Machine-learning estimates, not calculations

- monoclinic Ga₂O₃, tungsten-for-gallium substitution adjacent to a phosphorus-for-gallium substitution (WGa–PGa): ML-HSE06 (remark: shallow levels aren't counted) transition level above valence band (+5/+4) 1.24 eV
- monoclinic ZrO2 in P21/c, Nb on Zr's site next to Nb on Zr's site: estimated HSE06 (remark: shallow levels aren't counted) transition level above valence band (-1/-2) 4.68 eV
- α-Al₂O₃, cobalt at an interstitial site adjacent to a hafnium-for-aluminum substitution (Coᵢ–Hf_Al): ML-estimated HSE06 (remark: shallow levels aren't counted) transition level above valence band (0/-1) 6.98 eV
- monoclinic HfO₂ in P2₁/c, No. 14, chromium at an interstitial site adjacent to a lanthanum-for-hafnium substitution (Crᵢ–La_Hf): surrogate HSE06 (remark: shallow levels aren't counted) transition level above valence band (-2/-3) 5.68 eV
- 4H-SiC, vanadium-for-silicon substitution adjacent to a beryllium-for-silicon substitution: estimated HSE06 (remark: shallow levels aren't counted) transition level above valence band (-2/-3) 3.12 eV
- HfZrO4 in Pc, Ca on Hf's site next to La on Hf's site, an ordered alloy: ML-estimated HSE06 (remark: shallow levels aren't counted) transition level above valence band (+1/0) 0.68 eV
- diamond cubic Si in Fd3̄m, No. 227, sodium at an interstitial site adjacent to lithium at an interstitial site (Naᵢ–Liᵢ): ML-HSE06 (remark: shallow levels aren't counted) transition level above valence band (+2/0) 0.98 eV
- Si2N2O in Cmc21, Ti on Si's site next to a vacancy of O: ML-HSE06 (remark: shallow levels aren't counted) transition level above valence band (+2/0) 1.29 eV
- CuAu-I ordered InGaAs₂, chromium at an interstitial site adjacent to a zinc-for-gallium substitution (Crᵢ–Zn_Ga), alloy with ordered site occupancy: ML-predicted HSE06 (remark: shallow levels aren't counted) transition level above valence band (+1/0) 0.44 eV
- wurtzite ZnO in P63mc, Ga on Zn's site next to Ta on Zn's site: ML-HSE06 (remark: shallow levels aren't counted) transition level above valence band (+3/+2) 1.78 eV
- bixbyite In₂O₃ in Ia3̄, No. 206, gallium-for-indium substitution adjacent to a calcium-for-indium substitution (GaIn–CaIn): estimated HSE06 (remark: shallow levels aren't counted) transition level above valence band (+1/0) 0.42 eV
- periclase (MgO), magnesium vacancy adjacent to a sulfur-for-oxygen substitution (VMg–SO): ML-HSE06 (remark: shallow levels aren't counted) transition level above valence band (+2/+1) 1.42 eV
- C in Fd3̄m, No. 227, manganese at an interstitial site adjacent to oxygen on a lattice site (Mnᵢ–O_C): ML-predicted HSE06 (remark: shallow levels aren't counted) transition level above valence band (+2/+1) 0.15 eV
- wurtzite GaN in P63mc, O on N's site next to interstitial O: ML-estimated HSE06 (remark: shallow levels aren't counted) transition level above valence band (+1/-1) 1.71 eV
- w-AlN, gallium-for-aluminum substitution adjacent to an arsenic-for-aluminum substitution (GaAl–AsAl): ML-estimated HSE06 (remark: shallow levels aren't counted) transition level above valence band (0/-2) 4.98 eV
- cubic InP in F4̄3m, No. 216, iron at an interstitial site adjacent to a chlorine-for-phosphorus substitution (Feᵢ–Cl_P): ML-HSE06 (remark: shallow levels aren't counted) transition level above valence band (+2/+1) 0.99 eV
- hafnon (HfSiO₄), zirconium-for-hafnium substitution adjacent to an iron-for-silicon substitution (ZrHf–FeSi): ML-HSE06 (remark: shallow levels aren't counted) transition level above valence band (0/-1) 1.75 eV
- Ga1 In1 O4 Zn1 in P2/m, No. 10, tungsten-for-gallium substitution adjacent to a titanium-for-indium substitution (WGa–TiIn), alloy with ordered site occupancy: ML-HSE06 (remark: shallow levels aren't counted) transition level above valence band (+3/+2) 2.29 eV
- α-quartz GeO₂, lanthanum-for-germanium substitution adjacent to a boron-for-germanium substitution (LaGe–BGe): surrogate HSE06 (remark: shallow levels aren't counted) transition level above valence band (+2/+1) 0.4 eV
- anatase TiO2 in I41/amd, W on Ti's site next to Y on Ti's site: surrogate HSE06 (remark: shallow levels aren't counted) transition level above valence band (0/-1) 3.64 eV
- α-quartz SiO₂ in P3₂21, No. 154, lithium at an interstitial site adjacent to a sodium-for-silicon substitution (Liᵢ–Na_Si): ML-predicted HSE06 (remark: shallow levels aren't counted) transition level above valence band (0/-1) 2.3 eV
- cubic Sc₂O₃ in Ia3̄, No. 206, boron-for-scandium substitution adjacent to an aluminum-for-scandium substitution (BSc–AlSc): ML-predicted HSE06 (remark: shallow levels aren't counted) transition level above valence band (+2/+1) 0.58 eV
- hexagonal La₂O₃, vanadium at an interstitial site adjacent to a gallium-for-lanthanum substitution: surrogate HSE06 (remark: shallow levels aren't counted) transition level above valence band (+5/+3) 1.12 eV
- beta-Si₃N₄, sodium-for-silicon substitution adjacent to an indium-for-silicon substitution (NaSi–InSi): ML-HSE06 (remark: shallow levels aren't counted) transition level above valence band (-2/-3) 2.71 eV